Rough figures, taken from calculations and perturbed at random

formula; symmetry; system; method; remark; result
monoclinic HfO2; P21/c; F on O's site next to Lu on Hf's site; approximate HSE06; -; pairing energy (positive = bound) for neutral defects 5.84 eV
diamond-cubic Ge; Fd-3m; Al on Ge's site next to C on Ge's site; approximate HSE06; -; pairing energy (positive = bound) for (Al_Ge–C_Ge)[−1] formed from Al_Ge[−1] + C_Ge[0] 0.25 eV
4H-SiC; -; P–P defect pair (P_Si–P_Si); approximate HSE06; -; pairing energy (positive = bound) for (P_Si–P_Si)[0] formed from P_Si[+1] + P_Si[+1] + 2 e⁻ -0.19 eV
wurtzite AlN; P63mc; C on N's site next to Hf on Al's site; approximate HSE06; -; pairing energy (positive = bound) for neutral defects 4.09 eV
GaN; -; Mg–P defect pair (Mg_Ga–P_N); approximate HSE06; "Mg_Ga–P_N(+5) may not be converged; Mg_Ga–P_N can rearrange into a lower defect"; pairing energy (positive = bound) for (Mg_Ga–P_N)[+5] formed from Mg_Ga[0] + P_N[+1] + 4 h⁺ 3.94 eV
zinc-blende SiGe; F-43m; As on Si's site next to interstitial H, an ordered alloy; approximate HSE06; "As_Si–H_i(0) can rearrange into a lower defect; As_Si–H_i can rearrange into a lower defect"; pairing energy (positive = bound) for E_F at midgap 0.36 eV
β-Ga2O3; -; Sn–vacancy defect pair (Sn_Ga–V_O); approximate HSE06; Sn_Ga–v_O(+3) has rearranged away from the named sites; pairing energy (positive = bound) for (Sn_Ga–V_O)[+3] formed from Sn_Ga[+1] + V_O[+2] -0.58 eV
θ-Al2O3; -; Hf–vacancy defect pair (Hf_Al–V_O); approximate HSE06; Hf_Al–v_O(+3) has rearranged away from the named sites; pairing energy (positive = bound) for E_F at the VBM -1.41 eV